crystal, symmetry, theory, plasmonic quality −ε1/ε2 at 633 nm
Ga1 La1 Zn1, P63/mmc, ML-r²SCAN, 0.05